Estimates from a network trained on simulations for possibly hypothetical materials:

| Compound | Functional | γ_int [J m⁻²] |
|---|---|---|
| Hf3Rh5 on a BAs(001) substrate | ML-DFT-r2SCAN | 1.00 |
| TiAl2 on a CdZnTe2(001) substrate | ML-DFT-r2SCAN | 0.93 |
| VPd3 on a Si(001) substrate | ML-DFT-r2SCAN | -0.81 |
| Hf5Si3 on AlN(10-10) | ML-DFT-r2SCAN | 2.07 |
| PtTe on an AlSb(110) substrate | ML-DFT-r2SCAN | 0.09 |
| Zr2Si on an InGaAs2(110) substrate | ML-DFT-r2SCAN | 0.27 |
| Ta2B on a H-terminated diamond(001) substrate | ML-DFT-r2SCAN | 3.40 |
| Hf2Cu on a SiGe(001) substrate | ML-DFT-r2SCAN | -0.19 |